Surrogate-model predictions

At the ML-predicted HSE06 hybrid DFT level, interstitial Li next to interstitial Na in α-quartz SiO2 (P3221) (remark: shallow levels aren't counted) shows a (0/2+) CTL above the VBM of 5.12 eV.
According to ML-r2SCAN meta-GGA, migration of the O_As–V_As pair in aluminum arsenide (+2 charge state) has a migration barrier of 2.39 eV.
At the ML-estimated HSE06 hybrid DFT level, a Hf–Zr defect pair (Hf_Si–Zr_Si) in β-silicon nitride (P6_3/m, No. 176) (remark: shallow levels aren't counted) shows a (2-/-) CTL above the VBM of 4.74 eV.
According to surrogate r2SCAN meta-GGA, As hopping between interstitial positions in gallium(III) nitride (+1 charge state) has a migration barrier of 1.14 eV.
According to estimated HSE06 hybrid DFT, a Re–vacancy defect pair (Re_Ca–V_Ca) in fluorite calcium fluoride has a binding energy (> 0 is attractive) for (Re_Ca–V_Ca)^3+ from Re_Ca^3+ + V_Ca^0 of 0.39 eV.
At the ML-HSE06 hybrid DFT level, Ba on In's site next to Si on In's site in zinc-blende InP (F-43m) (remark: shallow levels aren't counted) shows a (0/+) CTL below the CBM of 1.19 eV.
At the surrogate r2SCAN meta-GGA level, Ga hopping between interstitial positions in copper(I) oxide (Pn-3m, No. 224) (cuprite, +3 charge state) shows a migration barrier of 0.58 eV.
At the ML-predicted HSE06 hybrid DFT level, Nb migration by the interstitial mechanism in Sc2O3 (Ia-3) (bixbyite, charge +3) shows a migration barrier of 2.22 eV.
At the ML-estimated r2SCAN meta-GGA level, Ta hopping between interstitial positions in stannous oxide (P4/nmm, No. 129) (tetragonal, neutral) shows a migration barrier of 1.13 eV.
According to ML-predicted HSE06 hybrid DFT, vanadium hopping between interstitial positions in ordered Si0.5Ge0.5 (F-43m, No. 216) (ordered zinc-blende, +2 charge state) has a migration barrier of 1.47 eV.
At the estimated HSE06 hybrid DFT level, a C–Ti defect pair (C_Zr–Ti_Zr) in ordered Hf0.5Zr0.5O2 (Pc, No. 7) (an ordered alloy) (remark: shallow levels aren't counted) shows a (3-/-) CTL above the VBM of 4.4 eV.
According to ML-estimated HSE06 hybrid DFT, an O–Y defect pair (O_N–Y_Si) in disilicon dinitride oxide (Cmc2_1, No. 36) has a binding energy (> 0 is attractive) for Fermi energy at the valence band edge of 0.95 eV.
At the ML-estimated HSE06 hybrid DFT level, Ba on In's site next to Hf on Zn's site in InGaZnO4 (P2/m) (an ordered alloy) shows a binding energy (> 0 is attractive) for neutral pair from neutral constituents of 2.92 eV.
According to surrogate HSE06 hybrid DFT, a Mg–C defect pair (Mg_Al–C_i) in α-aluminum oxide (remark: shallow levels aren't counted) has a (-/0) CTL above the VBM of 4.4 eV.
At the estimated HSE06 hybrid DFT level, a Se–H defect pair (Se_Si–H_i) in silicon shows a binding energy (> 0 is attractive) for (Se_Si–H_i)^0 from Se_Si^+ + H_i^- of 1.42 eV.
According to estimated HSE06 hybrid DFT, Mg on the C site next to interstitial vanadium in 4H-silicon carbide has a binding energy (> 0 is attractive) for (Mg_C–vanadium_i)^2+ from Mg_C^0 + vanadium_i^2+ of 2.48 eV.
According to ML-predicted HSE06 hybrid DFT, a C–Ge defect pair (C_O–Ge_Zn) in zinc(II) oxide has a binding energy (> 0 is attractive) for (C_O–Ge_Zn)^2+ from C_O^0 + Ge_Zn^2+ of 0.78 eV.
At the surrogate HSE06 hybrid DFT level, Fe on W's site next to Mo on W's site in 2H-WSe2 (P63/mmc) shows a binding energy (> 0 is attractive) for neutral pair from neutral constituents of -0.1 eV.
At the estimated HSE06 hybrid DFT level, H hopping between interstitial positions in titania (I4_1/amd, No. 141) (anatase, -1 charge state) shows a migration barrier of 0.71 eV.
According to ML-HSE06 hybrid DFT, a La–Cu defect pair (La_Sr–Cu_i) in tetragonal STO (I4/mcm, No. 140) has a binding energy (> 0 is attractive) for (La_Sr–Cu_i)^3+ from La_Sr^+ + Cu_i^2+ of -0.14 eV.
At the surrogate HSE06 hybrid DFT level, an Al–Na defect pair (Al_Ga–Na_Ga) in monoclinic gallium(III) oxide shows a binding energy (> 0 is attractive) for (Al_Ga–Na_Ga)^0 from Al_Ga^0 + Na_Ga^0 of 0.1 eV.
According to surrogate HSE06 hybrid DFT, an Al–vacancy defect pair (Al_Mo–V_Mo) in 2H-molybdenum disulphide (remark: shallow levels aren't counted) has a (2-/-) CTL above the VBM of 0.48 eV.
At the ML-HSE06 hybrid DFT level, a Sn–vacancy defect pair (Sn_Ga–V_Ga) in gallium antimonide shows a binding energy (> 0 is attractive) for (Sn_Ga–V_Ga)^- from Sn_Ga^+ + V_Ga^2- of 0.55 eV.
At the ML-estimated HSE06 hybrid DFT level, Mn on Hf's site next to Nb on Hf's site in monoclinic HfO2 (P21/c) shows a binding energy (> 0 is attractive) for (Mn_Hf–Nb_Hf)^+ from Mn_Hf^0 + Nb_Hf^+ of 0.1 eV.
At the ML-predicted r2SCAN meta-GGA level, Ti hopping between interstitial positions in zinc sulphide (F-43m, No. 216) (zinc-blende, +1 charge state) shows a migration barrier of 1.33 eV.
According to ML-HSE06 hybrid DFT, In on Zr's site next to P on O's site in monoclinic ZrO2 (P21/c) (remark: shallow levels aren't counted) has a (2-/2+) CTL above the VBM of 2.78 eV.
At the ML-HSE06 hybrid DFT level, an As–N defect pair (As_Sn–N_O) in rutile stannic oxide (P4_2/mnm, No. 136) shows a binding energy (> 0 is attractive) for neutral pair from neutral constituents of 1.38 eV.
According to ML-estimated HSE06 hybrid DFT, Ag on Ga's site next to In on Ga's site in zinc-blende GaAs (F-43m) has a binding energy (> 0 is attractive) for neutral pair from neutral constituents of 0.01 eV.
According to ML-HSE06 hybrid DFT, a C–Sc defect pair (C_Y–Sc_Y) in C-type yttria (remark: shallow levels aren't counted) has a (2+/3+) CTL above the VBM of 0.39 eV.
According to surrogate HSE06 hybrid DFT, In hopping between interstitial positions in tungsten disulphide (P6_3/mmc, No. 194) (bulk 2H, +1 charge state) has a migration barrier of 1.41 eV.
According to ML-estimated HSE06 hybrid DFT, Cd on Si's site next to a vacancy of Si in ZrSiO4 (I41/amd) (remark: shallow levels aren't counted) has a (6-/3-) CTL above the VBM of 3.58 eV.
According to ML-HSE06 hybrid DFT, a C–Ni defect pair (C_i–Ni_i) in aluminum nitride has a binding energy (> 0 is attractive) for (C_i–Ni_i)^2- from C_i^2- + Ni_i^0 of 1.22 eV.